Surrogate-model predictions

Formula	Space group	Case	Method	Remark	Result
polar orthorhombic HfO<sub>2</sub>	Pca2<sub>1</sub>, orthorhombic	nickel-lutetium pair (Ni<sub>i</sub>–Lu<sub>Hf</sub>)	surrogate DFT-HSE06	shallow levels aren't counted	(1−/2−) level's depth below the conduction band minimum 0.63 eV
4H-SiC	-	scandium-arsenic pair (Sc<sub>C</sub>–As<sub>Si</sub>)	ML-estimated DFT-HSE06	-	binding energy E<sub>b</sub> (energy cost of separating the pair) for As<sub>Si</sub><sup>1+</sup> + Sc<sub>C</sub><sup>2+</sup> -> (As<sub>Si</sub>–Sc<sub>C</sub>)<sup>3+</sup> -0.17 eV